Estimated by a model fitted to DFT

CoB(210) (Pnma) on TaN(10-11) (P-6m2)
functional: estimated r²SCAN+rVV10
work of interfacial separation: 4.42 J m-2

CuAl2(101) (I4/mcm) on CuSe2(010) (Pnnm)
functional: estimated r²SCAN+rVV10
work of interfacial separation: 1.53 J m-2

LaCu2(0001) (P6/mmm) on Co(10-11) (P63/mmc)
functional: estimated r²SCAN+rVV10
work of interfacial separation: 3.12 J m-2

MoO2(010) (P21/c) on PrMg(100) (Pm-3m)
functional: estimated r²SCAN+rVV10
work of interfacial separation: 3.43 J m-2

CoSi2(111) (Fm-3m) on Ti4O5(101) (I4/m)
functional: estimated r²SCAN+rVV10
work of interfacial separation: 3.66 J m-2

LaPb3(100) (Pm-3m) on PtTe(0001) (R-3m)
functional: estimated r²SCAN+rVV10
work of interfacial separation: 1.28 J m-2

HfSiS(001) (P4/nmm) on Au(100) (Fm-3m)
functional: estimated r²SCAN+rVV10
work of interfacial separation: 0.85 J m-2

MnPt(001) (P4/mmm) on Os(0001) (P63/mmc)
functional: estimated r²SCAN+rVV10
work of interfacial separation: 4.95 J m-2

I4/mmm In(101) on Fm-3m LuN(100)
functional: estimated r²SCAN+rVV10
remark: this method failed a lab check: work of separation
work of interfacial separation: 0.89 J m-2

Nb(110)/YAlO3(001) stack
functional: estimated r²SCAN+rVV10
remark: this method failed a lab check: a work of adhesion's change between two substrates
work of separation (WoS): 2.08 J m-2

KErS2(10-11) (R-3m) on BaO(100) (Fm-3m)
functional: estimated r²SCAN+rVV10
work of interfacial separation: 0.4 J m-2

V2B3(111) (Cmcm) on MoP(10-10) (P-6m2)
functional: estimated r²SCAN+rVV10
work of interfacial separation: 2.7 J m-2

ScSi(001) (Cmcm) on IrO2(110) (P42/mnm)
functional: estimated r²SCAN+rVV10
work of interfacial separation: 3.82 J m-2

Na2HgO2(110) (I4/mmm) on Te3SeO8(001) (P-1)
functional: estimated r²SCAN+rVV10
work of interfacial separation: 0.38 J m-2

Au(001)/SrO(001) stack
functional: estimated r²SCAN+rVV10
remark: this method failed a lab check: a work of adhesion's change between two substrates
work of separation (WoS): 0.92 J m-2

Na2O(111) (Fm-3m) on Lu2Si2O7(110) (C2/m)
functional: estimated r²SCAN+rVV10
work of interfacial separation: 1.04 J m-2